The following values are all machine-learning estimates of the named functional's results, rather than calculations or measurements. Some random noise has been added.

We report the ML-predicted HSE06 interstitial detachment energy (cost of moving the added interstitial far from the cluster, all species neutral) for Cu at an interstitial site bound to the InV complex in Si as 2.6 eV.
The ML-predicted HSE06 data give the pair binding energy (neutral charge states, negative if unbound) for a single W atom replacing Zr in the first coordination shell of a single Au interstitial in zircon, ZrSiO4 as 0.7 eV.
Our ML-predicted r2SCAN estimate of the interface segregation energy (lowest-energy interface site minus semiconductor bulk site) for the Ti_i defect at an interface site in the RhSi/Ge(110) stack (remark: an idealized interface) is -2.72 eV.
Within the ML-predicted HSE06 approximation, the pairwise binding energy for the Ni interstitial directly beside one Ru atom in an interstitial position in zinc-blende AlAs (remark: all defects neutral) takes the value 0.8 eV.
When interstitial Ru at the alpha-FeSi2 (tetragonal)/Ge(001) interface (remark: an idealized interface) is treated with ML-predicted r2SCAN, the segregation energy is -3.4 eV.
Within ML-predicted r2SCAN, the interface segregation energy (referenced to the dopant inside the semiconductor, negative if the best interface site attracts it) for a single Se atom replacing Si at the buried interface of NbSi2 (CrSi2 type)-covered SiGe(001) (remark: an idealized interface) comes to -1.6 eV.
Next is a single Sb atom replacing N and a single N vacancy side by side in cubic BN, where ML-predicted HSE06 puts the defect-pair binding energy (all species neutral, positive for attraction) at 2.6 eV.
Next is In(101) on B-ended CuAl2-type Mo2B(001) with 0.20 ML of C trapped beneath the film (remark: this method has passed no lab check, and failed one on pairs that react), where ML-predicted r2SCAN+rVV10 puts the relaxed interfacial work of separation at 1.8 J/m2.
The ML-predicted HSE06 result for the binding energy (energy released when two neutral defects form a neutral pair) of a single Pd interstitial directly beside Zn on the La sublattice in hexagonal La2O3 is 4.76 eV.
For reference, the ML-predicted r2SCAN relaxed work of separation for NiAl(110) deposited over an amount of Cl equivalent to 0.65 ML on α-MoB-type WB(112) (remark: not checked against measurements) is 0.49 J/m².
The defect binding energy (pair and separate parts all uncharged, positive means bound) that ML-predicted HSE06 assigns to substitutional P and substitutional Zn on the Ge site on neighbouring sites in germanium is 1.4 eV.
ML-predicted HSE06 | the 1NN complex of vanadium on the Si sublattice with an interstitial Cu atom in SiGe (F-43m) | pair binding strength (energy by which the neutral pair lies below its separate neutral constituents) | 0.90 eV
Estimated separation energy per unit area (after relaxation, impurity kept on the side that minimizes the energy) for MgF2(100) (rutile structure) coated with Ag(001), with Al at a coverage of 2/3 ML at the boundary (remark: this method failed a lab check: a work of adhesion's change between two substrates) (ML-predicted r2SCAN+rVV10): about 0.4 J/m2.
Here the bulk-to-interface segregation energy for the As-on-Si substitution placed at the amorphous HfTiO4-on-Si(001) interface (remark: an idealized interface; a learned potential made the glass) is given by ML-predicted r2SCAN as -0.6 eV.
The interface segregation energy (referenced to the dopant inside the semiconductor, negative if the best interface site attracts it) that ML-predicted r2SCAN assigns to a single Au interstitial at the junction of V3B2 (relaxed from COD 1510850) and Si(111) (remark: an idealized interface) is about -2.65 eV.
Result for a vacant site bordered by one Mg and three B in substitutional positions in germanium, ML-predicted HSE06 level, total binding energy (energy released on assembling the neutral cluster from isolated neutral defects): about 1.38 eV.
At the ML-predicted r2SCAN level, the relaxed film-substrate work of separation for the Sn(100)-on-B-ended aluminium diboride-type ScB2(0001) interface carrying F impurities at 1.4e15 cm⁻² (remark: not checked against measurements) is about 0.5 J/m².
